Surrogate-model predictions

ML-r2SCAN+rVV10 run on α-Ge3N4(10-10)/cubic GeTe(110) junction finished: work of separation = 1.76 J/m2
ML-r2SCAN+rVV10 run on cubic CuI(110)/cubic BeS(110) junction finished: work of separation = 0.2 J/m2
ML-r2SCAN+rVV10 run on hexagonal BaAgP(0001)/trigonal CaI2(0001) junction finished: work of separation = 0.31 J/m2
ML-r2SCAN+rVV10 run on bcc Cr(111)/orthorhombic ZrSi(001) junction finished: work of separation = 3.5 J/m2